| Compound | Symmetry | System | Functional | Remark | Result |
|---|---|---|---|---|---|
| amorphous Al61Hf19Ag13Ca7 oxide | - | - | ML-r2SCAN | a learned potential made the glass | DC dielectric constant 12 |
| Bi6SeO12 | R-3 | nitrogen-for-oxygen substitution (N_O) | ML-r2SCAN with HSE06 band edges | further charges may be stable | transition level ε(0/−) measured from the VBM 1.3 eV |
| NaAg2Bi3S6 (sodium silver bismuth sulfide) | C2/m | at a temperature of 300 K | ML-r2SCAN | - | isotopically pure lattice thermal conductivity 0.8 W/m·K |
| a-Si0.41Sr0.32Se0.27 | - | - | ML-r2SCAN | a learned potential made the glass | DC dielectric constant 13 |
| amorphous La89Si11 oxynitride with 27% N | - | - | ML-r2SCAN with HSE06's shift | a learned potential made the glass; this method failed a lab check | estimated optical gap E_opt from Tauc extrapolation 3.2 eV |
| MgCuO2 (magnesium copper oxide) | R-3m | - | ML-HSE06 with spin-orbit coupling | - | estimated energy band gap 2.8 eV |
| InGe3 | R-3m | - | ML-r2SCAN | - | ρ(300 K) 30 uOhm cm |
| amorphous Al83Mo12Ca5 oxide | - | - | ML-r2SCAN+rVV10 | a learned potential made the glass | density 3.6 g/cm3 |